Machine-learning estimates, not calculations

Q: What does estimated r²SCAN+rVV10 give for P63/mmc Mg(0001) on Cmcm CaAg(010)?
A: The work per unit area to separate the interface into two free surfaces is 1.1 J/m².

Q: What does estimated r²SCAN+rVV10 give for the NiSi2(110) (Fm-3m)/Au(111) (Fm-3m) interface?
A: The work per unit area to separate the interface into two free surfaces is 2.22 J/m².

Q: What does estimated r²SCAN+rVV10 give for the Ta2C(10-10) (P-3m1)/Cs(110) (Im-3m) interface?
A: The work per unit area to separate the interface into two free surfaces is 1.43 J/m².

Task: estimate the estimated r²SCAN+rVV10 result for the HfRu(110) (Pm-3m)/Zr(10-10) (P63/mmc) interface.
Answer: work per unit area to separate the interface into two free surfaces 3.81 J/m²

Task: estimate the estimated r²SCAN+rVV10 result for the ThRh3(110) (Pm-3m)/Ti5Si3(10-10) (P63/mcm) interface.
Answer: work per unit area to separate the interface into two free surfaces 5.39 J/m²

Task: estimate the estimated r²SCAN+rVV10 result for the K2Te(110) (Fm-3m)/TlBr(100) (Pm-3m) interface.
Answer: work per unit area to separate the interface into two free surfaces 0.3 J/m²

Q: What does estimated r²SCAN+rVV10 give for the Ga2AsP(100) (P-4m2) [zincblende (110)]/FeS2(100) (Pa-3) interface?
A: The work per unit area to separate the interface into two free surfaces is 0.96 J/m².

Q: What does estimated r²SCAN+rVV10 give for the KH(100) (Fm-3m)/FeS2(100) (Pa-3) interface?
A: The work per unit area to separate the interface into two free surfaces is 0.44 J/m².

Q: What does estimated r²SCAN+rVV10 give for the ZrNi3(0001) (P63/mmc)/TbMg(110) (Pm-3m) interface?
A: The work per unit area to separate the interface into two free surfaces is 2.98 J/m².

Q: What does estimated r²SCAN+rVV10 give for Pt3Sn(111) deposited on VSi-terminated V3Si(001) (remark: this method has passed no lab check, and failed one on pairs that react)?
A: The reversible work per unit area to separate the interface into two free surfaces is 4.02 J/m².

Q: What does estimated r²SCAN+rVV10 give for the FeNi3(111) (Pm-3m)/Ta2C(0001) (P-3m1) interface?
A: The work per unit area to separate the interface into two free surfaces is 5.34 J/m².

Task: estimate the estimated r²SCAN+rVV10 result for P63/mmc AlTi4N3(0001) on I4/mmm Y2BiO2(103).
Answer: work per unit area to separate the interface into two free surfaces 2.66 J/m²